a-Si-La-Y-O-N (cation ratio Si:La:Y = 57:37:6, N/(N+O) = 0.36) by ML-DFT (r2SCAN) (remark: a learned potential made the glass) -> formation energy -2.59 eV/atom
amorphous Ge47Si6Te19Se28 by ML-r2SCAN+D3 (remark: a learned potential made the glass) -> formation energy -0.04 eV/atom